Approximate values from a learned model for known or invented materials (not calculations):

MoS4W [Cmm2, No. 35], Pm substituting for W (PmW) by ML-r2SCAN+rVV10 with HSE06 band edges (remark: further charges may be stable; 4f levels left out) => (1-/0) thermodynamic transition level below the conduction band edge 1.44 eV
AgBiSe2 [R-3m], Pb on Bi's site by ML-HSE06 (remark: further charges may be stable) => (1-/0) thermodynamic transition level below the conduction band edge 0.70 eV
BeTe4Zn3 [I-42m, No. 121], Li substituting for Be (LiBe) by ML-HSE06 (remark: further charges may be stable) => (1-/0) thermodynamic transition level below the conduction band edge 2.75 eV
distrontium iridium tetroxide [P-62m, No. 189], Mg substituting for Sr (MgSr) by ML-r2SCAN with HSE06 band edges (remark: further charges may be stable) => (1-/0) thermodynamic transition level below the conduction band edge 0.15 eV
Ca5Gd6O14 [Cmc21, No. 36], Gd vacancy (VGd) by ML-r2SCAN with HSE06 band edges (remark: further charges may be stable) => (1-/0) thermodynamic transition level below the conduction band edge 3.81 eV
Mg2SeTe [I-42d, No. 122], F substituting for Te (FTe) by ML-r2SCAN+rVV10 with HSE06 band edges (remark: further charges may be stable) => (1-/0) thermodynamic transition level below the conduction band edge 0.66 eV
GeMgSb2 [I-42d, No. 122], Bi substituting for Ge (BiGe) by ML-DD-RSH-CAM (remark: further charges may be stable) => (1-/0) thermodynamic transition level below the conduction band edge 0.26 eV
Cu2HgSSe3Si [Cm, No. 8], Ir substituting for Si (IrSi) by ML-r2SCAN with HSE06 band edges (remark: further charges may be stable) => (1-/0) thermodynamic transition level below the conduction band edge 0.12 eV
Se2SrZn [Pmn21, No. 31], Li substituting for Zn (LiZn) by ML-r2SCAN+rVV10 with HSE06 band edges (remark: further charges may be stable) => (1-/0) thermodynamic transition level below the conduction band edge 2.08 eV
germanium disulfide [Fdd2, No. 43], N substituting for S (NS) by ML-HSE06 (remark: further charges may be stable) => (1-/0) thermodynamic transition level below the conduction band edge 2.17 eV
Y3AlO6 [Cmc21], Y vacancy by ML-r2SCAN with HSE06 band edges (remark: further charges may be stable) => (1-/0) thermodynamic transition level below the conduction band edge 4.65 eV
Ag2CdS4Sn [I-4, No. 82], Cd-on-Sn antisite (CdSn) by ML-HSE06 (remark: further charges may be stable) => (1-/0) thermodynamic transition level below the conduction band edge 1.07 eV
barium disulfide [C2/c, No. 15], N substituting for S (NS) by ML-HSE06 (remark: further charges may be stable) => (1-/0) thermodynamic transition level below the conduction band edge 0.75 eV
Al2CaSe4 [P4/nbm, No. 125], Se-on-Al antisite (SeAl) by ML-HSE06 (remark: further charges may be stable) => (1-/0) thermodynamic transition level below the conduction band edge 1.89 eV
GaAl3As4 [P-43m], W on As's site by ML-r2SCAN with HSE06 band edges (remark: further charges may be stable) => (1-/0) thermodynamic transition level below the conduction band edge 1.16 eV
tungsten disulfide [P63/mmc, No. 194], S-on-W antisite (SW) by ML-DD-RSH-CAM (remark: further charges may be stable) => (1-/0) thermodynamic transition level below the conduction band edge 0.76 eV